LaCuAl2 [Cmcm, #63] / ML-r2SCAN / localised surface plasmon Q factor (−ε1/ε2) for 633 nm light 0.05